These calculated values have been blurred a little, so none is exact.

Turning to O on the S site complexed with a vacant W site (O$_\text{S}$–Va$_\text{W}$) in tungstenite (WS$_2$) (P6$_3$/mmc), the approximate r²SCAN minimum computed energy of the pair at 5.06 Å relative to the pair at its shortest separation (total charge 0) amounts to 0.18 eV.
For the minimum computed energy of the pair at 3.58 Å relative to the pair at its shortest separation (total charge 0) of F on the O site complexed with Mg on the Al site (F$_\text{O}$–Mg$_\text{Al}$) in theta-Al$_2$O$_3$, approximate r²SCAN yields about 0.27 eV.
For the minimum computed energy of the pair at 4.37 Å relative to the pair at its shortest separation (total charge 0) for Ga on the Al site complexed with Ga on the Al site (Ga$_\text{Al}$–Ga$_\text{Al}$) in 2H-AlN, the approximate r²SCAN value is 0.0 eV.
Q: What is the approximate r²SCAN minimum computed energy of the pair at 3.73 Å relative to the pair at its shortest separation (total charge -2) for C on the N site complexed with Ca on the Ga site (C$_\text{N}$–Ca$_\text{Ga}$) in hexagonal GaN? A: -1.1 eV.
Approximate r²SCAN | Lu on Hf's site next to N on O's site in monoclinic HfO2 (P21/c) | minimum computed energy of the pair at 4.49 Å relative to the pair at its shortest separation (total charge -2) | -0.1 eV
Using approximate r²SCAN, we find that the minimum computed energy of the pair at 4.56 Å relative to the pair at its shortest separation (total charge -1) for Ge on Zr's site next to Y on Zr's site in monoclinic ZrO2 (P21/c) is about 0.35 eV.
For the minimum computed energy of the pair at 4.0 Å relative to the pair at its shortest separation (total charge +1) for Al on Sc's site next to F on O's site in cubic Sc2O3 (Ia-3), the approximate r²SCAN value is about 0.02 eV.
For F on the O site complexed with Sr on the Zr site (F$_\text{O}$–Sr$_\text{Zr}$) in monoclinic ZrO$_2$, the approximate r²SCAN minimum computed energy of the pair at 3.75 Å relative to the pair at its shortest separation (total charge -1) is 0.75 eV.
Approximate r²SCAN minimum computed energy of the pair at 4.02 Å relative to the pair at its shortest separation (total charge -1) for N on the O site complexed with Ti on the Hf site (N$_\text{O}$–Ti$_\text{Hf}$) in monoclinic HfO$_2$ (P2$_1$/c): 0.07 eV.
With approximate r²SCAN, the minimum computed energy of the pair at 4.67 Å relative to the pair at its shortest separation (total charge +4) for a vacant O site complexed with a vacant O site (Va$_\text{O}$–Va$_\text{O}$) in cubic Y$_2$O$_3$ is 0.06 eV.
Next is F on the O site complexed with Nb on the Hf site (F$_\text{O}$–Nb$_\text{Hf}$) in baddeleyite-type HfO$_2$, where approximate r²SCAN puts the minimum computed energy of the pair at 4.52 Å relative to the pair at its shortest separation (total charge +2) at about -0.08 eV.
Approximate r²SCAN puts the minimum computed energy of the pair at 5.45 Å relative to the pair at its shortest separation (total charge +1) for substitutional In complexed with substitutional Se (In$_\text{Si}$–Se$_\text{Si}$) in diamond cubic Si at 1.12 eV.
